Machine-learning estimates, not calculations

| Crystal | Functional | Remark | W_sep [J/m²] |
|---|---|---|---|
| cubic TbZn(110)/cubic NbFeSb(110) interface | ML-estimated r2SCAN+rVV10 | this method failed a lab check: work of separation | 2.72 |
| orthorhombic Ta5B6(010)/orthorhombic Ca3GeO(121) interface | ML-estimated r2SCAN+rVV10 | this method failed a lab check: work of separation | 1.81 |